Output of a DFT surrogate for possibly hypothetical materials.

Formula	Symmetry	Case	Method	Remark	Result
Ag2AuPSe4	Pbam	-	ML-r2SCAN	-	ZPE 26.3 meV per atom
SbCuTeSe3	P212121	V_Cu center, growth conditions giving the lowest defect formation energy	ML-r2SCAN with HSE06 band edges	further charges may be stable	formation energy at the VBM for charge state -1 0.75 eV
Ga3Sr2Ni	Immm	-	ML-r2SCAN	-	ρ × λ (best axis) 13.5 ×10⁻¹⁶ Ω m²
lead tetraborate (PbB4O7)	Pmn21	-	ML-r2SCAN+rVV10 and r2SCAN	-	average ħω_LO 61.3 meV
Mg2HgTe3	Cc	N_Te center, growth conditions giving the lowest defect formation energy	ML-r2SCAN+rVV10 with HSE06 band edges	further charges may be stable	formation energy at the VBM for charge state -1 3.62 eV
La8Ga2Sb	C2/m	-	ML-r2SCAN	-	elastic modulus c12 30 GPa
ordered YMg0.75Zn0.25	P4/mmm	-	ML-r2SCAN	-	transverse elastic wave velocity v_t 2.69 km/s
U21Nb16GeB42	Cmmm	-	ML-r2SCAN	-	solar absorptivity of the opaque material 41.9 %
Mg3TaSiRu10	P4/nmm	-	ML-r2SCAN	-	ε_2 at 633 nm 34.0
La4MgGa3	Cmcm	-	ML-r2SCAN	-	interband imaginary permittivity ε″ at 1 eV 37.5
Na5Ge2Pd3F25	P2	absolute temperature 300 K	ML-r2SCAN	-	heat-capacity-weighted phonon–phonon linewidth in per cent of frequency 5.33
SrBi2TiO6	R3	-	ML-r2SCAN shifted to the HSE06 gap + spin-orbit coupling	-	photovoltaic efficiency limit of a 0.5 μm film from direct optical transitions 1.1 %